These calculated values have been blurred a little, so none is exact

Compound	System	Theory	Remark	Result
cubic diamond (C)	nearest-neighbor pair of a V_C vacancy and substitutional B on the C sublattice	approximate HSE06	-	energy gain upon B_C(-1) + v_C(-1) → B_C–v_C(-2) -0.74 eV
SiGe, ordered as zinc blende (the real alloy is random)	phosphorus in place of one silicon atom next to the silicon vacancy	approximate HSE06	P_Si–v_Si can rearrange into a lower defect; P_Si(+1) can rearrange into a lower defect	neutral complex dissociation energy 1.75 eV
m-ZrO2	Hf on the Zr site next to a Ti_Zr substitution	approximate HSE06	-	binding energy of the pair in charge state -1 0.56 eV
C-type Sc2O3	Zr occupying one Sc site directly beside substitutional Zr on the Sc site	approximate HSE06	-	0/-1 level, VBM-referenced 5.66 eV